Machine-learning estimates, not calculations

Calculations on V$_{2}$AlC(0001) (P6$_{3}$/mmc) covered by LaTe(100) (Fm$\bar{3}$m) with estimated r2SCAN+rVV10 yield a work of separation of 2.1 J/m².

With estimated r2SCAN+rVV10, we obtain for Ba(110)/TaN-terminated ε-TaN-structured TaN(0001) (remark: this method has passed no lab check, and failed one on pairs that react) a work of separation of 2.6 J/m².

Calculations on SrPd$_{2}$(100) (Fd$\bar{3}$m) covered by V$_{3}$B$_{2}$(201) (P4/mbm) with estimated r2SCAN+rVV10 yield a work of separation of 2.9 J/m².

Calculations on Na(110) on Al-ended Ta2AlC(0001) (211 MAX structure) with estimated r2SCAN+rVV10 (remark: this method has passed no lab check, and failed one on pairs that react) yield a work of separation of 1.2 J/m².

With estimated r2SCAN+rVV10, we obtain for ScTaO$_{4}$(110) (P2/c) covered by ScB$_{12}$(110) (Fm$\bar{3}$m) (remark: this method failed a lab check: work of separation) a work of separation of 2 J/m².

Calculations on RbLaO$_{2}$(0001) (R$\bar{3}$m) covered by Cu$_{2}$GeTe$_{3}$(101) (Imm2) with estimated r2SCAN+rVV10 (remark: this method failed a lab check: work of separation) yield a work of separation of 0.4 J/m².

With estimated r2SCAN+rVV10, we obtain for MoS$_{2}$(0001) (R3m) covered by HfB$_{2}$(0001) (P6/mmm) (remark: this method failed a lab check: work of separation) a work of separation of 2.9 J/m².

With estimated r2SCAN+rVV10, we obtain for AgCl(100) (Fm$\bar{3}$m) covered by MoSe$_{2}$(0001) (P6$_{3}$/mmc) a work of separation of 0.4 J/m².

With estimated r2SCAN+rVV10, we obtain for Mg$_{2}$PN$_{3}$(100) (Cmc2$_{1}$) covered by K$_{2}$PdCl$_{6}$(111) (Fm$\bar{3}$m) a work of separation of 0.8 J/m².

With estimated r2SCAN+rVV10, we obtain for BaF$_{2}$(111) (Fm$\bar{3}$m) covered by Ru$_{7}$B$_{3}$(0001) (P6$_{3}$mc) (remark: this method failed a lab check: work of separation) a work of separation of 1 J/m².

Calculations on CoSn$_{2}$(100) (I4/mcm) covered by NiSb$_{2}$(010) (Pnnm) with estimated r2SCAN+rVV10 yield a work of separation of 1.2 J/m².

Calculations on CsICl$_{2}$(10$\bar{1}$1) (R$\bar{3}$m) covered by TiN(100) (Fm$\bar{3}$m) with estimated r2SCAN+rVV10 (remark: this method failed a lab check: work of separation) yield a work of separation of 1.5 J/m².

With estimated r2SCAN+rVV10, we obtain for Ba$_{5}$Ta$_{4}$O$_{15}$(0001) (P$\bar{3}$m1) covered by ScAl$_{3}$N$_{4}$(010) (Cm) [wurtzite (11-20)] a work of separation of 1 J/m².

Calculations on Cmcm NiB(010) on P6/mmm YbSi2(10-11) with estimated r2SCAN+rVV10 yield a work of separation of 2.1 J/m².

Calculations on NbP(101) (I4$_{1}$md) covered by Nb$_{2}$B$_{3}$(010) (Cmcm) with estimated r2SCAN+rVV10 yield a work of separation of 4 J/m².

With estimated r2SCAN+rVV10, we obtain for Ti$_{5}$Te$_{4}$(110) (I4/m) covered by ZrB$_{2}$(11$\bar{2}$0) (P6/mmm) a work of separation of 1.9 J/m².

With estimated r2SCAN+rVV10, we obtain for MnPt(101) (P4/mmm) covered by TmIn$_{3}$(111) (Pm$\bar{3}$m) a work of separation of 2.6 J/m².

With estimated r2SCAN+rVV10, we obtain for Dy(0001) (P6$_{3}$/mmc) covered by CoSi$_{2}$(111) (Fm$\bar{3}$m) a work of separation of 3.9 J/m².

Calculations on VN(100) (Fm$\bar{3}$m) covered by Rh(110) (Fm$\bar{3}$m) with estimated r2SCAN+rVV10 yield a work of separation of 2.9 J/m².

With estimated r2SCAN+rVV10, we obtain for Immm LiC(101) on P-4m2 InGaP2(100) [zincblende (110)] a work of separation of 0.6 J/m².

With estimated r2SCAN+rVV10, we obtain for Zr(0001)/baddeleyite-structured HfO$_{2}$(001) (remark: this method failed a lab check: a work of adhesion's change between two substrates) a work of separation of 2.6 J/m².

Calculations on Y(0001)/YB-terminated YB$_{2}$(11$\bar{2}$1) with estimated r2SCAN+rVV10 (remark: this method has passed no lab check, and failed one on pairs that react) yield a work of separation of 2.8 J/m².

With estimated r2SCAN+rVV10, we obtain for TaS$_{2}$(0001) (P6$_{3}$/mmc) covered by V$_{2}$AlC(0001) (P6$_{3}$/mmc) a work of separation of 3.2 J/m².

Calculations on TiNiSn(110) (F$\bar{4}$3m) covered by Zr$_{3}$Al$_{3}$C$_{5}$(0001) (P6$_{3}$/mmc) with estimated r2SCAN+rVV10 (remark: this method failed a lab check: work of separation) yield a work of separation of 2.8 J/m².

With estimated r2SCAN+rVV10, we obtain for CdSe(0001)A (P6$_{3}$mc) covered by Hf(0001) (P6$_{3}$/mmc) (remark: this method failed a lab check: work of separation) a work of separation of 2.6 J/m².

With estimated r2SCAN+rVV10, we obtain for P4/mmm FeNi(100) on P63/mmc Mg(0001) a work of separation of 2.8 J/m².

With estimated r2SCAN+rVV10, we obtain for Pnnm CuSe2(001) on P-62m Pt2Ge(10-11) a work of separation of 1.5 J/m².

With estimated r2SCAN+rVV10, we obtain for RbLaSe$_{2}$(0001) (R$\bar{3}$m) covered by CdBr$_{2}$(0001) (P6$_{3}$mc) [4H polytype] a work of separation of 0.2 J/m².

Calculations on YB$_{2}$(10$\bar{1}$1) (P6/mmm) covered by BaNbO$_{3}$(111) (Pm$\bar{3}$m) with estimated r2SCAN+rVV10 yield a work of separation of 3.2 J/m².

Calculations on Ge(111) (Fd$\bar{3}$m) covered by Au$_{2}$O$_{3}$(010) (Fdd2) with estimated r2SCAN+rVV10 yield a work of separation of 2.7 J/m².

Calculations on Ag(111)/Al-terminated LiAlO$_{2}$(101) with estimated r2SCAN+rVV10 (remark: this method failed a lab check: a work of adhesion's change between two substrates) yield a work of separation of 0.9 J/m².

Calculations on HfO$_{2}$(010) (Pbca) covered by LuPd(110) (Pm$\bar{3}$m) with estimated r2SCAN+rVV10 (remark: this method failed a lab check: work of separation) yield a work of separation of 2 J/m².